Approximate values: calculated results with some random noise added.

With the approximate r2SCAN+rVV10 functional, the work of separation for cubic MgPd(100)/6H SiC(101̄0) (remark: this method failed a lab check: work of separation) works out to about 3.4 J/m².
Approximate r2SCAN+rVV10 | 2L-TaNi₂Te₃ (remark: this method failed a lab check: work of separation) | work of separation | about 0.24 J/m²
Within approximate r2SCAN+rVV10, the work of separation for hexagonal WS₂(0001)/tetragonal Cu₂WS₄(001) comes to about 0.7 J/m².
[approximate r2SCAN+rVV10] The work of separation for Fm-3m TaN(100) on P42/mnm TaO2(110) is about 1.27 J/m².
For the work of separation of Fd-3m SrPd2(110) on F-43m GaN(110) (remark: this method failed a lab check: work of separation), approximate r2SCAN+rVV10 yields about 2.2 J/m².
We consider rhombohedral NaRhO₂(0001)/SiC(111)B (F4̄3m), for which the approximate r2SCAN+rVV10 work of separation is about 2.38 J/m².
For a system consisting of tetragonal Cu₂ZnSiTe₄(001)/hexagonal SrCuAs(101̄0), the approximate r2SCAN+rVV10 work of separation is 0.76 J/m².
If you need the work of separation for Os(0001) on Nb-ended NbB2(0001) (aluminium diboride structure), approximate r2SCAN+rVV10 gives about 6.31 J/m².
Approximate r2SCAN+rVV10 work of separation for Pt3Sn(111) on O-ended PdCoO2(0001) (delafossite structure): 2.48 J/m².
The short answer is that the approximate r2SCAN+rVV10 work of separation for tetragonal MgAs₄(100)/rhombohedral BiAlO₃(112̄0) is 0.80 J/m².
Approximate r2SCAN+rVV10 | orthorhombic AlGaN₂(010) [wurtzite (10-10)]/cubic PbSe(100) | work of separation | 0.92 J/m²
Approximate r2SCAN+rVV10 | tetragonal FePt(101)/trigonal SrMg₂As₂(101̄1) (remark: this method failed a lab check: work of separation) | work of separation | about 1.0 J/m²
